Estimates, from a fitted model

Columns: ML-estimated α_L [10⁻⁶/K]; ML-estimated melting temperature T_m [kelvins]; ML-estimated bulk modulus K [GPa]
Ag2Se0.5S0.5 (P21/c): 19.7, 1068, 61
Hf5Ga2.36Sn0.64 (P6_3/mcm): 9.8, 1989, 121
KTi2InO6: 8.4, 1673, 124
Eu0.3Ni1.28Cu2.72Sn12: 16.7, 713, 71
Ca2W2O7: 10.2, 1743, 140
MnCo: 10.2, 1772, 168
LaFe0.79Co0.21O3: 10.4, 1933, 162
Au23B6: 14.3, 1028, 147
KO2Tb: 13.4, 2181, 85
Ni2SrCuO4: 12.5, 1627, 94
Ni0.95Co0.05 (Fm-3m): 13.0, 1666, 192
O9Sn3Te: 4.9, 1773, 189
BIr: 6.9, 1915, 281
LiTiVO5: 11.6, 1324, 84
BeH3LiN2: 20.0, 765, 29.4
PrNO4: 18.3, 1163, 75
TeRh2O6: 5.7, 1557, 215
Cu2SiO4: 9.2, 1477, 96
ZnCuNi2O4: 11.0, 1639, 156
Sm2ZnO4: 8.9, 2009, 128
Y2Te2.85Se0.15Si5: 9.8, 1488, 50.0
KSrSi (I4/mmm): 24.6, 1129, 23.7
Gd0.8La0.2 (Im-3m): 11.7, 1381, 32.7
Ba2NbGaO6: 9.6, 2057, 159